Compound  Space group  Case  Theory  Activation energy for migration [eV]
AgZnSI  Pmma  migration of the Ag interstitial, ion charge: 1, path: the easiest  ML-r2SCAN+rVV10 on a learned potential's paths  0.06
Ba  Fm-3m  Ba migration by the interstitial mechanism, path: the easiest  ML-r2SCAN on a learned potential's paths  0.04
Sr5Mg2Ge3P6  I-42d  migration of the Mg vacancy, ion charge: 2, path: the easiest  ML-HSE06 on a learned potential's paths  1.19
VTiAu2In  Amm2  migration of the Au interstitial, path: the easiest  ML-r2SCAN on a learned potential's paths  0.27
Li9Pu2UO12  I4/mmm  migration of the O interstitial, path: the easiest  ML-r2SCAN+U on a learned potential's paths  1.01
Ba3Hf2O7  I4/mmm  O migration by the vacancy mechanism, charge: -2, path: the easiest  ML-HSE06 on a learned potential's paths  0.67
NbSi2  Pmn21  migration of the Si vacancy, path: the easiest  ML-r2SCAN on a learned potential's paths  0.41
Zn3MgS4  I-42m  S migration by the vacancy mechanism, charge: -2, path: the easiest  ML-HSE06 on a learned potential's paths  1.47
Ba9Zr4Sn9Bi15  P-3m1  migration of the Bi interstitial, path: the easiest  ML-r2SCAN+rVV10 on a learned potential's paths  0.51
Al3Ga7As4O21  P-1  Ga migration by the vacancy mechanism, charge: -1, path: the easiest  ML-r2SCAN on a learned potential's paths  1.56
LiCaAs  Pnma  migration of the Li vacancy, ion charge: 2, path: the easiest  ML-r2SCAN+rVV10 on a learned potential's paths  0.85
C4H6Mn2O6  P21/c  migration of the C vacancy, ion charge: 2, path: the easiest  ML-r2SCAN+U on a learned potential's paths  1.21
GeSi3O8  Immm  Si migration by the vacancy mechanism, charge: 2, path: the easiest  ML-r2SCAN on a learned potential's paths  2.99
K3As2Te4  P21/c  migration of the K interstitial, ion charge: 3, path: the easiest  ML-HSE06 on a learned potential's paths  0.20
MnSn(BO3)2  R-3  Mn migration by the interstitial mechanism, charge: 1, path: the easiest  ML-HSE06 on a learned potential's paths  1.63
Al2W2O9  P-1  migration of the Al vacancy, ion charge: 3, path: the easiest  ML-r2SCAN on a learned potential's paths  2.03
ordered Ti0.5Zr0.5O2  P-1  migration of the O vacancy, ion charge: -2, path: the easiest  ML-HSE06 on a learned potential's paths  0.70
La4Ni3H6WN10  P42/m  migration of the Ni vacancy, ion charge: 2, path: the easiest  ML-HSE06 on a learned potential's paths  1.97
PbTeO3  R-3  migration of the Pb vacancy, ion charge: 1, path: the easiest  ML-r2SCAN on a learned potential's paths  1.09
CrTi3(PO4)6  R3  migration of the Cr interstitial, ion charge: 2, path: the easiest  ML-r2SCAN on a learned potential's paths  1.33
Cs2SeO3  P21/c  Cs migration by the interstitial mechanism, charge: 1, path: the easiest  ML-r2SCAN on a learned potential's paths  0.11
BaZnO2  Pnma  migration of the Zn vacancy, ion charge: 2, path: the easiest  ML-r2SCAN on a learned potential's paths  1.74
GaTe  P-3m1  migration of the Ga vacancy, path: the easiest  ML-r2SCAN+rVV10 on a learned potential's paths  0.96
LaSbO4  P21/c  migration of the O vacancy, ion charge: 2, path: the easiest  ML-HSE06 on a learned potential's paths  0.65
Ge  P63/mmc  migration of the Ge vacancy, path: the easiest  ML-r2SCAN on a learned potential's paths  0.35
K4Rb2U3O12  P21/m  migration of the K interstitial, ion charge: 1, path: the easiest  ML-HSE06 on a learned potential's paths  0.34
Cu2ZnGeS4  I-42m  migration of the Cu interstitial, ion charge: 1, path: the easiest  ML-r2SCAN on a learned potential's paths  0.17
Ta8S9  R-3m  migration of the S interstitial, path: the easiest  ML-r2SCAN+rVV10 on a learned potential's paths  1.34
LaCu2InO4  P-3m1  migration of the La vacancy, ion charge: 2, path: the easiest  ML-HSE06 on a learned potential's paths  1.59
Tl2Te2O7  Imma  migration of the Tl interstitial, ion charge: 2, path: the easiest  ML-HSE06 on a learned potential's paths  0.66
PdRu7O16  Immm  O migration by the vacancy mechanism, path: the easiest  ML-r2SCAN on a learned potential's paths  1.55
LaFeN2  P-1  migration of the Fe interstitial, ion charge: 3, path: the easiest  ML-r2SCAN on a learned potential's paths  1.16